{"compound": "monoclinic V2O5(001) on a tetragonal LaOF(101) substrate", "method": "ML-r²SCAN+rVV10 with HSE06 band edges", "valence offset (film less substrate) [eV]": -1.79}
{"compound": "orthorhombic MgGeN2(010) on a rhombohedral NaNO3(10-11) substrate", "method": "ML-r²SCAN+rVV10 with HSE06 band edges", "valence offset (film less substrate) [eV]": 1.99}